Estimated by a model fitted to DFT

- Pbam Bi2Al4O9(010) grown on Fm-3m KH(110): estimated r2SCAN+rVV10 ideal work of separation (W_sep) 0.64 J/m^2
- R-3m MoB2(01-12) on Cmcm YSi(010): estimated r2SCAN+rVV10 ideal work of separation (W_sep) 2.51 J/m^2